None of the values below was calculated or measured; each is a machine-learned estimate of what the named method would yield. Some random noise has been added.

According to ML-predicted HSE06, the binding energy (drop in energy from two distant neutral defects to one neutral pair) for one Br atom in place of a host Ge atom in the first coordination shell of the P-on-Si substitution in SiGe equals 1.4 eV.
Question: For a single vanadium interstitial and the Cl interstitial in adjacent positions in the Si (Fd-3m) lattice, what is the pair binding strength (energy by which the neutral pair lies below its separate neutral constituents) in ML-predicted HSE06? Answer: 0.6 eV.
Density functional theory with ML-predicted HSE06 puts the neutral-pair binding energy for the first-neighbour pair formed by interstitial Ta and interstitial Sc in SiGe, ordered as zinc blende (the real alloy is random) at 1.0 eV.
Method: ML-predicted HSE06; property: defect-pair binding energy; structure: Cd on the Ge sublattice paired with the Re_Ge substitutional defect at nearest-neighbour distance in Ge (remark: all defects neutral); value: about 0.5 eV.
For the binding energy (cost of moving the two defects far apart, all species neutral) for the Sb_Si substitutional defect and Re on a host lattice site side by side in Si, the ML-predicted HSE06 value is 1.2 eV.
When W substituting for Si adjacent to a single Ag interstitial in SiGe is treated with ML-predicted HSE06, the neutral-state binding energy is 1.32 eV.
ML-predicted HSE06 puts the interstitial trapping energy (energy before capture minus energy after, neutral charge states throughout) for the complex formed when a single Na interstitial joins the vacancy-centred Sn2V cluster in Si (Fd-3m) at 1.83 eV.
At the ML-predicted HSE06 level, the incremental binding energy (separate cluster and interstitial minus the combined complex, all neutral) for Pt at an interstitial site added to the vacancy-centred Sb2V cluster in germanium is 3.4 eV.
The ML-predicted HSE06 binding energy (drop in energy from two distant neutral defects to one neutral pair) for the Pd-on-Si substitution adjacent to substitutional In on the Ge site in SiGe, ordered as zinc blende (the real alloy is random) is about 1.1 eV.
Entry for one Au atom in an interstitial position added to a cluster of two Te substituted next to a vacancy in germanium (remark: all defects neutral): ML-predicted HSE06 binding energy of the added interstitial = 3.0 eV.
In the ML-predicted HSE06 description of the PB2V cluster in silicon, the total association energy (energy released when the vacancy and all dopants come together, all species neutral) is 3.1 eV.
For a single Ti interstitial and the Na_i defect on neighbouring sites in silicon, the ML-predicted HSE06 neutral-pair binding energy is 0.9 eV.
Next is the Al_Ge substitutional defect and an extra F atom between lattice sites side by side in germanium, where ML-predicted HSE06 puts the neutral-pair binding energy (positive when the pair is more stable than its separate neutral parts) at 1.2 eV.
Property: binding energy (cost of moving the two defects far apart, all species neutral); system: the nearest-neighbour pair of Bi substituting for Si and B substituting for Ge in SiGe, ordered as zinc blende (the real alloy is random); ML-predicted HSE06 value: 1.41 eV.
System: a monovacancy with three Be substituted in its first shell in silicon after capturing interstitial Mo (remark: all defects neutral); functional: ML-predicted HSE06; interstitial-to-cluster binding energy: about 2.0 eV.
For a dopant-vacancy complex of composition Al4V in germanium after capturing interstitial Hf (remark: all defects neutral), we find the ML-predicted HSE06 incremental interstitial binding energy to be about 1.8 eV.
We report the ML-predicted HSE06 binding energy for one Bi atom in place of a host Ge atom directly beside an extra vanadium atom between lattice sites in Ge (Fd-3m) (remark: all defects neutral) as 0.6 eV.
In ML-predicted HSE06, the binding energy (neutral pair relative to its separate neutral parts, positive if bound) associated with the Ni interstitial and the Ni interstitial in adjacent positions in the Ge (Fd-3m) lattice is about 0.65 eV.
